Values estimated by a neural network (not simulated directly):

At the ML-DFT-HSE06 level, NaAgSnBr4 [Imma] shows a predicted band gap of 3.0 eV.

According to ML-evGW0, Ti5BaS11 [P21/c, #14] has a predicted band gap of 1.4 eV.

At the ML-DFT-HSE06 level, SnBa2S3F2 [Pnma, #62] shows a predicted band gap of 3.5 eV.

At the ML-DFT-HSE06 level, C10H18O4 [C2, #5] shows a predicted band gap of 6.6 eV.

According to ML-GW (G0W0 from r²SCAN), ordered Ga0.375Al0.625Sb [P-4, #81] has a predicted band gap of 1.5 eV.

At the ML-DFT-HSE06 level, Ga6Ba3S4O8 [P-42m, #111] shows a predicted band gap of 3.8 eV.

According to ML-DFT-HSE06, Sn4Au4Zr3 [P-43m, #215] has a predicted band gap of 0.7 eV.

According to ML-DFT-HSE06, PbHg3Ti4O12 [Im-3] has a predicted band gap of 2.9 eV.

At the ML-DFT-HSE06 level, CrKFr2Cl6 [Fm-3m, #225] shows a predicted band gap of 4.2 eV.

According to ML-DFT-HSE06, SnSrNa2S4 [R3c, #161] has a predicted band gap of 3.4 eV.

At the ML-DFT-HSE06 level, RhPS4 [P-1] shows a predicted band gap of 2.2 eV.

According to ML-DFT-HSE06, IrRu2Nb [Imm2, #44] has a predicted band gap of 0.0 eV.

At the ML-evGW0 level, IrSr2SbO6 [P21/c, #14] shows a predicted band gap of 2.2 eV.

At the ML-DFT-HSE06 level, ZrBiLiS4 [P-1, #2] shows a predicted band gap of 1.9 eV.

At the ML-DFT-HSE06 level, Nb3HfTeS [P4mm, #99] shows a predicted band gap of 0.0 eV.

According to ML-DFT-HSE06, Mg3Li2GeN4 [C222, #21] has a predicted band gap of 3.4 eV.

According to ML-HSE06+D3, Mn3Sn6P3S11 [Pm] has a predicted band gap of 0.8 eV.

According to ML-evGW0, Li6SbN [Cmme, #67] has a predicted band gap of 1.9 eV.

At the ML-DFT-HSE06 level, Li3InSiSe5 [Pna21] shows a predicted band gap of 3.1 eV.

According to ML-DFT-HSE06, HgSHCl [P63mc, #186] has a predicted band gap of 2.6 eV.

According to ML-DFT-HSE06, PdSn4Se2S6 [R-3m, #166] has a predicted band gap of 0.1 eV.

According to ML-DFT-HSE06, AuLa4I5 [C2/m, #12] has a predicted band gap of 0.0 eV.

At the ML-QSGW level, dimagnesium germanide (Mg2Ge) [Fm-3m, #225] shows a predicted band gap of 0.7 eV.

According to ML-DFT-HSE06, TlSbSeS [R3m, #160] has a predicted band gap of 0.5 eV.